Crystal	Space group	Theory	Hydrostatic bulk modulus [GPa]
SbPd2O2	P63/mmc	ML-r2SCAN+rVV10	127
NdRhAl	Pmmn, no. 59	ML-r2SCAN	90
Bi<sub>4</sub>CO<sub>4</sub>	Cmc2<sub>1</sub>, no. 36	ML-r2SCAN	28
Y<sub>2</sub>OCa	Fm-3m, no. 225	ML-r2SCAN	56